# Predictions of a model fitted to DFT for materials that may not exist (not calculations)

Q: What does ML-DFT-r2SCAN give for Er2Co3Cu (R-3m)?
A: The imaginary dielectric function ε2 (interband only) at 5 eV is 6.81.

Q: What does ML-DFT-r2SCAN give for CaRh₂In₅ (Immm, orthorhombic)?
A: The imaginary dielectric function ε2 (interband only) at 5 eV is 6.86.

Q: What does ML-DFT-r2SCAN give for NiRuTe4 (P21/c)?
A: The imaginary dielectric function ε2 (interband only) at 5 eV is 9.0.

Task: estimate the ML-DFT-r2SCAN result for Sr₃Ca₇Li₄ (C2/m, monoclinic).
Answer: imaginary dielectric function ε2 (interband only) at 5 eV 1.83

Q: What does ML-DFT-r2SCAN give for Co₄In₃ (R3̄m, rhombohedral)?
A: The imaginary dielectric function ε2 (interband only) at 5 eV is 8.8.

Task: estimate the ML-DFT-r2SCAN result for HfRh₄Si₂ (Pnma, orthorhombic).
Answer: imaginary dielectric function ε2 (interband only) at 5 eV 9.2

Q: What does ML-DFT-r2SCAN give for La3Sc5MnIn8 (Fmm2)?
A: The imaginary dielectric function ε2 (interband only) at 5 eV is 7.74.

Task: estimate the ML-DFT-r2SCAN result for Li₂La₃Mg₂Sc (P4/nmm, tetragonal).
Answer: imaginary dielectric function ε2 (interband only) at 5 eV 3.46

Q: What does ML-DFT-r2SCAN give for Y₄Ni₂AgPt (C2, monoclinic)?
A: The imaginary dielectric function ε2 (interband only) at 5 eV is 5.74.

Task: estimate the ML-DFT-r2SCAN result for Zr₂Ni₄Ge₂P₅Pd₉ (P3, trigonal).
Answer: imaginary dielectric function ε2 (interband only) at 5 eV 8.07

Q: What does ML-DFT-r2SCAN give for Ca2PdPt3 (P3m1)?
A: The imaginary dielectric function ε2 (interband only) at 5 eV is 5.44.

Q: What does ML-DFT-r2SCAN give for Au2MoRh (Cm)?
A: The imaginary dielectric function ε2 (interband only) at 5 eV is 7.23.

Task: estimate the ML-DFT-r2SCAN result for Y₂Pt₃AgMg₄ (P4̄m2, tetragonal).
Answer: imaginary dielectric function ε2 (interband only) at 5 eV 5.05

Q: What does ML-DFT-r2SCAN give for La₂Pt₂Pd₃ (C2/m, monoclinic)?
A: The imaginary dielectric function ε2 (interband only) at 5 eV is 9.2.

Task: estimate the ML-DFT-r2SCAN result for BaMg₃In₂ (P6₃/mmc, hexagonal).
Answer: imaginary dielectric function ε2 (interband only) at 5 eV 2.58

Task: estimate the ML-DFT-r2SCAN result for Sc₃In (Immm, orthorhombic).
Answer: imaginary dielectric function ε2 (interband only) at 5 eV 6.78

Q: What does ML-DFT-r2SCAN give for N2NiPd3Ga4 (P-4m2)?
A: The imaginary dielectric function ε2 (interband only) at 5 eV is 7.21.

Q: What does ML-DFT-r2SCAN give for LaNiAl₉ (P6₃/mmc, hexagonal)?
A: The imaginary dielectric function ε2 (interband only) at 5 eV is 5.48.

Task: estimate the ML-DFT-r2SCAN result for In5Ga5Sr (P-6m2).
Answer: imaginary dielectric function ε2 (interband only) at 5 eV 2.10

Q: What does ML-DFT-r2SCAN give for S4La3Ge4 (Immm)?
A: The imaginary dielectric function ε2 (interband only) at 5 eV is 8.6.

Q: What does ML-DFT-r2SCAN give for V2Rh3Ir3 (Amm2)?
A: The imaginary dielectric function ε2 (interband only) at 5 eV is 8.7.

Q: What does ML-DFT-r2SCAN give for Co4NiIr4Rh (P-3m1)?
A: The imaginary dielectric function ε2 (interband only) at 5 eV is 5.92.

Q: What does ML-DFT-r2SCAN give for Y₂CoB₆ (Pbam, orthorhombic)?
A: The imaginary dielectric function ε2 (interband only) at 5 eV is 8.32.

Task: estimate the ML-DFT-r2SCAN result for Ba₈Zn₅Co₃Ag₂Pt₆ (I4mm, tetragonal).
Answer: imaginary dielectric function ε2 (interband only) at 5 eV 4.60